The following values are all machine-learning estimates of the named functional's results, rather than calculations or measurements. Some random noise has been added.

Result for a single S interstitial held at the vacancy-centred In3V cluster in Ge (Fd-3m), surrogate HSE06 level, interstitial binding energy (relative to the existing neutral cluster and a distant neutral interstitial, positive if bound): 4.17 eV.
For a system consisting of a defect pair in monolayer WSe2 with an added O atom on top of the layer next to P substituting for W, the surrogate HSE06 pair binding energy (neutral charge states, negative if unbound) is 0.9 eV.
The predicted binding energy (cost of moving the two defects far apart, all species neutral) for the 1NN complex of one Zr atom in an interstitial position with a single P atom replacing O in SrTiO3 (I4/mcm), using surrogate HSE06, is 3.82 eV.
At the surrogate HSE06 level, the defect binding energy (pair and separate parts all uncharged, positive means bound) for the first-neighbour pair formed by Cu at a site normally held by C and the Ga-on-C substitution in C is about 1.3 eV.
The surrogate r2SCAN segregation energy per atom (most stable interface position minus a position inside the semiconductor) for the Cr interstitial at the boundary between Si(110) and a film of ScSn2 (remark: an idealized interface) is about -1.1 eV.
In the case of In at a site normally held by Ge at the Ge(111) face beneath a layer of NbO (remark: an idealized interface), the best-site segregation energy from surrogate r2SCAN is -1.73 eV.
With surrogate r2SCAN, the best-site segregation energy (interface minus semiconductor interior) for an interstitial Cl atom at the interface that Si(111) forms with Yb3Ge5 (AlB2 type with ordered vacancies) (remark: an idealized interface) is about -4.3 eV.
If surrogate r2SCAN is used for the C_Ge substitutional defect at the junction of amorphous Sc0.9Si0.1O1.55 and Ge(001) (remark: an idealized interface; a learned potential made the glass), the resulting segregation energy per atom (most stable interface position minus a position inside the semiconductor) is -0.7 eV.
As for Co(0001) deposited over O impurities at 2.9e14 cm⁻² on corundum-type In2O3(11-20) (remark: this method failed a lab check: a work of adhesion's change between two substrates), the relaxed adhesion energy (work per area to split the interface, minimized over which surface keeps the impurity) with surrogate r2SCAN+rVV10 comes out at about 1.9 J/m².
Result for a single Sc atom replacing Al directly beside Zn on the Al sublattice in zinc-blende AlAs, surrogate HSE06 level, binding energy (cost of moving the two defects far apart, all species neutral): about 0.3 eV.
Within the surrogate HSE06 approximation, the defect binding energy (pair and separate parts all uncharged, positive means bound) for Pd occupying one Zn site as a nearest neighbour of Au on the Zn sublattice in zinc-blende ZnS takes the value about 3.0 eV.
Evaluating the defect-defect binding energy for a single Ni interstitial adjacent to the Si-on-Se substitution in ZnSe (F-43m) (remark: all defects neutral) with surrogate HSE06 gives 2.9 eV.
Checked the surrogate r2SCAN+rVV10 relaxed separation work for the Ta(110)/orthorhombic perovskite-type YAlO3(100) stack with 11.8 atoms/nm² of H between the layers (remark: this method failed a lab check: a work of adhesion's change between two substrates) and got 1.6 J/m2.
For reference, the surrogate r2SCAN+rVV10 relaxed work of separation (impurity left on the energetically preferred surface) for Nb(110) bonded to LiTaO3(10-10) (lithium niobate structure) with an amount of S equivalent to 3/4 ML in between (remark: this method failed a lab check: a work of adhesion's change between two substrates) is about 0.3 J/m².
